Estimates, from a fitted model

# ML-estimated band gap [electron volts]; ML-estimated H_V [GPa]
Pr$_{0.52}$Er$_{0.48}$PO$_4$ is 7.6 6.7
In0.4Ga0.6H9N3Br3 is 4.0 0.80
Sr$_{0.95}$Ba$_{0.05}$V$_2$SO$_8$ is 2.1 5.2
Ga1.95Cu0.05S2.9 is 2.8 4.54
MgN$_{1.96}$O$_{0.04}$H$_6$Cl$_2$ is 6.5 0.99
Rb$_{19}$H$_{19}$Hg$_7$C$_4$N$_4$S$_{19}$ is 2.6 0.84
Al1.6Ga0.4O3 is 7.5 18.2
Li2ZnGeS3.8O0.2 is 3.2 3.09
HgRbSbS$_3$ is 2.2 0.76
Cu$_{0.7}$Sr$_{0.3}$SiO$_3$ is 3.1 8.5
Sn0.1Si0.9C is 2.5 26.0
Cu$_{1.6}$Zn$_{0.4}$O is 2.0 2.80
ReSr$_2$LiO$_6$ is 2.5 6.4
GeAsPd is 0.73 5.9
ZrLa$_2$Se$_5$ (No. 62) is 1.2 2.80
BP0.56As0.44S4 is 2.8 1.90
Eu$_2$Ge$_2$NiOS$_6$ is 1.9 3.07
Hf$_2$CaBa$_4$N$_6$ is 1.8 6.2
La$_{0.03}$Ba$_{0.97}$Mn$_2$As$_2$ is 0.8 2.36
Cs$_4$Si$_3$Se$_{14}$ (No. 15) is 2.1 0.93
Pb$_2$Bi$_2$Ga$_4$Si$_2$Se$_{15}$ is 1.6 1.91
Sn$_{0.88}$Ge$_{0.12}$Se is 0.8 0.84
Cs0.15Rb0.85CeTe2 is 2.0 1.16
Sn2SbSe0.03O1.97F3 is 2.9 2.36
Al$_4$Ba$_2$TeI$_2$O$_{10}$ is 4.0 4.98
KBa$_{0.03}$Zn$_{0.97}$As$_3$O$_9$ (No. 155) is 4.5 4.31
SnGe2.99Si0.01S4 is 1.5 1.24
BiOBr$_{0.9}$I$_{0.1}$ is 2.3 1.29
SrGe$_2$TeCl$_8$ is 3.2 1.25
Al$_{0.8}$Ga$_{0.2}$N is 5.3 17.1
Cs$_{0.2}$Tl$_{3.8}$PbSe$_3$ is 0.49 0.88
Bi$_{0.96}$Lu$_{0.04}$H$_3$C$_3$O$_6$ is 3.4 2.23